Output of a DFT surrogate for materials that may not exist (not first-principles results).

We ran ML-r²SCAN with hybrid band edges on the interface between a-Sc$_{0.9}$Ta$_{0.1}$O$_{1.6}$ and InGaP$_2$ (remark: a learned potential made the glass; this method failed a lab check) and found that its conduction band offset (Sc$_{0.9}$Ta$_{0.1}$O$_{1.6}$ relative to InGaP$_2$) is 1.86 eV.

We ran ML-r²SCAN with hybrid band edges on the interface between a-Er$_{0.5}$Hf$_{0.5}$O$_{1.27}$N$_{0.32}$ and ML MoS$_2$ (remark: a learned potential made the glass; this method failed a lab check; 4f levels left out) and found that its conduction band offset (Er$_{0.5}$Hf$_{0.5}$O$_{1.27}$N$_{0.32}$ relative to MoS$_2$) is 2.78 eV.